{"formula": "Ca₂Ni₃Rh intermetallic", "sg": "R3̄m", "xc": "ML-r2SCAN meta-GGA", "elastic constant C13 [GPa]": 75}
{"formula": "CaNiPdAg5", "sg": "Imm2", "xc": "ML-r2SCAN meta-GGA", "elastic constant C13 [GPa]": 70}
{"formula": "NiMn₃S₂(PO₄)₆", "sg": "P1", "xc": "ML-r²SCAN+U", "elastic constant C13 [GPa]": 58}
{"formula": "VMnRuGa intermetallic", "sg": "I4̄m2", "xc": "ML-r2SCAN meta-GGA", "elastic constant C13 [GPa]": 137}
{"formula": "La5Mg4Sc", "sg": "P4/mmm", "xc": "ML-r2SCAN meta-GGA", "elastic constant C13 [GPa]": 30}
{"formula": "SrMnCoBIrO₉", "sg": "P4₂nm", "xc": "ML-r²SCAN+U", "elastic constant C13 [GPa]": 102}
{"formula": "La₄Ag₂Au₃ intermetallic", "sg": "C2/m", "xc": "ML-r2SCAN meta-GGA", "elastic constant C13 [GPa]": 47}
{"formula": "Cs3Sc6GaCu4O14", "sg": "P63/mmc", "xc": "ML-r2SCAN meta-GGA", "elastic constant C13 [GPa]": 62}
{"formula": "yttrium zirconium nitride YZr₄N₄", "sg": "I4/m", "xc": "ML-r2SCAN meta-GGA", "elastic constant C13 [GPa]": 117}
{"formula": "La₆AlSn intermetallic", "sg": "P4/mmm", "xc": "ML-r2SCAN meta-GGA", "elastic constant C13 [GPa]": 28}
{"formula": "Pd₇InBi₂ intermetallic", "sg": "I4/mmm", "xc": "ML-r2SCAN meta-GGA", "elastic constant C13 [GPa]": 115}
{"formula": "BaTi2(Rb2O7)2", "sg": "C2/c", "xc": "ML-r²SCAN+U", "elastic constant C13 [GPa]": 26}